Surrogate-model predictions

| Formula | Method | Work of separation [J/m²] |
|---|---|---|
| orthorhombic BaCl2(001)/rhombohedral RbDyO2(10-14) interface | ML-estimated r2SCAN+rVV10 | 0.6 |